Machine-learning estimates for known or invented materials (not calculations).

ML-r²SCAN predicts that Ca2Zn17 in R-3m has a bulk resistivity at room temperature of 15.1 micro-ohm cm. ML-r²SCAN predicts that Ti₂InC in R3̄m has an estimated band gap of 0.00 eV. ML-r2SCAN and r2SCAN+rVV10 gives ErAuP2O6 in P-31c a static εr of 7.5. ML-RPBE predicts that the (111) surface of Fe3Si in Fm-3m has an adsorption energy of OH calculated with the RPBE functional of -0.76 eV.